Rough figures, taken from calculations and perturbed at random

{"compound": "monoclinic hafnium oxide", "system": "Ba–Ba complex (Ba_Hf–Ba_Hf)", "method": "approximate hybrid DFT (HSE06)", "binding energy (positive if they attract) (Fermi level at mid-gap) [eV]": -0.06}
{"compound": "4H-silicon carbide", "system": "H–Mg complex (H_i–Mg_Si)", "method": "approximate hybrid DFT (HSE06)", "binding energy (positive if they attract) (between neutral defects) [eV]": 3.42}
{"compound": "theta-alumina", "space_group": "C2/m", "system": "Mg–Ga complex (Mg_Al–Ga_Al)", "method": "approximate hybrid DFT (HSE06)", "transition level above valence band (+1/0) [eV]": 0.12}